ML estimates for known or invented materials.

ML-r2SCAN+rVV10 run on Au4InSn5 (space group Immm) finished: predicted band gap = 0.00 eV
ML-r2SCAN+rVV10 run on oxygen monofluoride (space group C2) finished: predicted band gap = 3.43 eV
ML-r2SCAN meta-GGA run on Al2PdOsGe2 (space group P-4m2) finished: predicted band gap = 0.00 eV
ML-r2SCAN+rVV10 run on TaVO4F2 (space group P1) finished: predicted band gap = 2.48 eV
ML-r2SCAN meta-GGA run on Zn5S5H (space group P2) finished: predicted band gap = 2.46 eV
ML-r2SCAN meta-GGA run on BrF4 (space group R3) finished: predicted band gap = 3.10 eV
ML-r2SCAN+rVV10 run on KZn2AlTe4 (space group I-42m) finished: predicted band gap = 1.60 eV
ML-DFT (PBEsol) run on Ti3MnCo2 (space group P4/mmm) finished: predicted band gap = 0.00 eV
ML-r2SCAN+rVV10 run on Mn6Os7Al16 (space group Fm-3m) finished: predicted band gap = 0.00 eV
ML-r2SCAN meta-GGA run on YOsZn (space group Imma) finished: predicted band gap = 0.00 eV
ML-r2SCAN meta-GGA run on BaCu6Si3 (space group P2_1/c) finished: predicted band gap = 0.00 eV
ML-r2SCAN meta-GGA run on Mg5CoOs3Au (space group P-3m1) finished: predicted band gap = 0.00 eV
ML-r2SCAN meta-GGA run on BaCaCuO3 (space group Imm2) finished: predicted band gap = 0.95 eV
ML-r2SCAN+rVV10 run on AlMoWSeO11 (space group P1) finished: predicted band gap = 1.69 eV
ML-r2SCAN meta-GGA run on La3Gd9S10 (space group P42/mnm) finished: predicted band gap = 0.00 eV
ML-r2SCAN+rVV10 run on Al2In3GaTe6 (space group I-42d) finished: predicted band gap = 0.49 eV
ML-r2SCAN meta-GGA run on Sr4TiNi3Pd6Pt2 (space group R-3m) finished: predicted band gap = 0.00 eV
ML-r2SCANh run on Li5Sr2Mg2O2F9 (space group Cm) finished: predicted band gap = 5.24 eV
ML-r2SCAN meta-GGA run on SrTh31 (space group P2/m) finished: predicted band gap = 0.00 eV
ML-r2SCAN+rVV10 run on LiSr4BiO3 (space group P-3m1) finished: predicted band gap = 1.00 eV
ML-r2SCAN meta-GGA run on ScHf9N12 (space group P2/m) finished: predicted band gap = 0.00 eV
ML-r2SCAN+rVV10 run on Ga8Bi3P5 (space group Pm) finished: predicted band gap = 0.00 eV
ML-r2SCAN+rVV10 run on Cs2HfS3 (space group Cmcm) finished: predicted band gap = 2.31 eV
ML-r2SCAN meta-GGA run on SrPd(SeO4)2 (space group C2/m) finished: predicted band gap = 1.70 eV
ML-r2SCAN meta-GGA run on La7Ta3W4O30 (space group P-1) finished: predicted band gap = 3.58 eV
ML-r2SCAN+rVV10 run on Sn5TeS4 (space group Cc) finished: predicted band gap = 0.89 eV
ML-r2SCAN+rVV10 run on Cd20H14BN (space group P3_121) finished: predicted band gap = 0.00 eV
ML-r2SCAN+rVV10 run on Ca5LaSe6 (space group P-42m) finished: predicted band gap = 0.00 eV
ML-r2SCAN meta-GGA run on Hf6AuAl2 (space group P-62m) finished: predicted band gap = 0.00 eV
ML-r2SCAN meta-GGA run on Mo3Rh2Cu (space group P4/mmm) finished: predicted band gap = 0.00 eV
ML-r2SCAN meta-GGA run on Be2Si4C5 (space group P4_2/nmc) finished: predicted band gap = 1.19 eV
ML-r2SCAN+rVV10 run on B15H10N4 (space group P-1) finished: predicted band gap = 3.50 eV